Estimated by a model fitted to DFT

ML-r2SCAN+rVV10 run on Imm2 Cu2SnTe3(010) on I41/amd LuPO4(100) (remark: this method failed a lab check: work of separation) finished: work of interfacial separation = 0.46 J/m²
ML-r2SCAN+rVV10 run on I4/mmm VNi3(112) on Cmcm ZrGe2(010) finished: work of interfacial separation = 3.84 J/m²
ML-r2SCAN+rVV10 run on Ccce AuSn4(110) on Pm-3n V3Ge(110) finished: work of interfacial separation = 3.45 J/m²
ML-r2SCAN+rVV10 run on tetragonal CdAs2(110) covered by monoclinic TaSb2(10-1) (remark: this method failed a lab check: work of separation) finished: work of interfacial separation = 0.89 J/m²
ML-r2SCAN+rVV10 run on interface between Cr(110) and PbWO4(001) (remark: this method failed a lab check: a work of adhesion's change between two substrates) finished: work of separation (WoS) = 1.73 J/m²
ML-r2SCAN+rVV10 run on Pnma Co2Si(001) on P63/mmc K3Bi(10-11) (remark: this method failed a lab check: work of separation) finished: work of interfacial separation = 1.3 J/m²
ML-r2SCAN+rVV10 run on cubic TiNiSn(110) covered by rutile RuO2(101) (remark: this method failed a lab check: work of separation) finished: work of interfacial separation = 3.35 J/m²
ML-r2SCAN+rVV10 run on rhombohedral B6As(10-11) covered by zinc-blende AlSb(110) finished: work of interfacial separation = 2 J/m²
ML-r2SCAN+rVV10 run on cubic LuMg(110) covered by cubic ZrN(100) finished: work of interfacial separation = 2.16 J/m²
ML-r2SCAN+rVV10 run on rhombohedral Sb2TeSe2(0001) covered by orthorhombic PbO(100) finished: work of interfacial separation = 0.31 J/m²
ML-r2SCAN+rVV10 run on interface between Sn(100) and CaZrO3(001) (remark: this method failed a lab check: a work of adhesion's change between two substrates) finished: work of separation (WoS) = 0.72 J/m²
ML-r2SCAN+rVV10 run on P63/mmc Hf(0001) on P63/mmc ZrNi3(0001) finished: work of interfacial separation = 4.41 J/m²
ML-r2SCAN+rVV10 run on AlB2-type ThNi2(0001) covered by tetragonal MoSi2(101) finished: work of interfacial separation = 4.6 J/m²
ML-r2SCAN+rVV10 run on rhombohedral SrSn2As2(0001) covered by hexagonal Co(0001) finished: work of interfacial separation = 1.45 J/m²
ML-r2SCAN+rVV10 run on rhombohedral RbHoSe2(10-11) covered by bcc Nb(111) (remark: this method failed a lab check: work of separation) finished: work of interfacial separation = 1.32 J/m²
ML-r2SCAN+rVV10 run on tetragonal PdS(101) covered by monoclinic Pt5Se4(001) (remark: this method failed a lab check: work of separation) finished: work of interfacial separation = 1.14 J/m²
ML-r2SCAN+rVV10 run on P-62m TaN(10-11) on I4/m Ti5Te4(110) finished: work of interfacial separation = 1.45 J/m²
ML-r2SCAN+rVV10 run on tetragonal Ta2Ni(101) covered by hexagonal VP(10-10) finished: work of interfacial separation = 4.2 J/m²
ML-r2SCAN+rVV10 run on rhombohedral LaCuO3(11-20) covered by fcc Rh(110) finished: work of interfacial separation = 3.06 J/m²
ML-r2SCAN+rVV10 run on tetragonal Ta2B(101) covered by orthorhombic ZrGe2(001) finished: work of interfacial separation = 3.48 J/m²
ML-r2SCAN+rVV10 run on monoclinic Lu2WO6(001) covered by C15 YNi2(110) (remark: this method failed a lab check: work of separation) finished: work of interfacial separation = 2.75 J/m²
ML-r2SCAN+rVV10 run on δ-ZnCl2(010) covered by cubic BaNbO3(111) (remark: this method failed a lab check: work of separation) finished: work of interfacial separation = 1.72 J/m²
ML-r2SCAN+rVV10 run on tetragonal BaMoO4(112) covered by C15 HfMo2(110) (remark: this method failed a lab check: work of separation) finished: work of interfacial separation = 1.75 J/m²
ML-r2SCAN+rVV10 run on cubic HoTl(100) covered by cubic TmAu(100) finished: work of interfacial separation = 2.8 J/m²